{"formula": "amorphous Bi₁₆Ge₆Se₇₈", "xc": "an ML model of a learned potential", "density [g/cm³]": 4.66}
{"formula": "ordered CdTe₀.₂₅Se₀.₇₅", "sg": "No. 160", "case": "Se_Cd, under the most favorable growth conditions for the defect", "xc": "ML-r2SCAN+rVV10 with HSE06 band edges", "remark": "further charges may be stable", "formation energy with Fermi level in mid gap [eV]": 2.11}
{"formula": "Ba₂Sr₄Mg₃Bi₃As₃", "sg": "No. 36", "case": "V_Mg, under the most favorable growth conditions for the defect", "xc": "ML-r2SCAN+rVV10 with HSE06 band edges", "remark": "further charges may be stable", "formation energy with Fermi level in mid gap [eV]": 1.17}
{"formula": "URhSi₂", "sg": "No. 4", "case": "V_U⁰, μ_U at the U-rich limit", "xc": "ML-DFT-r2SCAN", "defect formation energy [eV]": 3.28}
{"formula": "K₂UPu₂S₆", "sg": "No. 12", "xc": "ML-r2SCAN+rVV10", "mean electron mass [m_e]": 8.6}
{"formula": "NbTiSn₄", "sg": "No. 125", "xc": "ML-DFT-r2SCAN", "bulk modulus [GPa]": 92}
{"formula": "R-3m SrCN2(01-12) on I-42d SiO2(101)", "xc": "ML-r2SCAN+rVV10 with HSE06 band edges", "valence offset (film less substrate) [eV]": 3.08}
{"formula": "NiInO3", "sg": "P63/mmc", "xc": "ML-DFT-PBEsol", "phonon-limited resistivity at 300 K [μΩ cm]": 40.4}